| formula | space group | method | elastic stiffness C66 [GPa] |
|---|---|---|---|
| AlInZnTi | Pmmm | ML-r²SCAN | 74 |
| Y8Hf3V4TcO24 | P21/c | ML-r²SCAN+U | 93 |
| AgAsOS | Pm | ML-r²SCAN | 11 |
| K$_5$Na$_5$Si$_2$Sn$_2$O$_{13}$ | C2 | ML-r²SCAN | 26 |
| Ni3Ta | Cmmm | ML-r²SCAN | 126 |
| Sc11Ti6Cu3N9 | Cm | ML-r²SCAN | 93 |
| Ca3Co(TeO3)4 | I41/a | ML-r²SCAN+U | 16 |
| InZn$_3$Ba$_6$S$_2$N$_3$ | C2/c | ML-r²SCAN+rVV10 | 19 |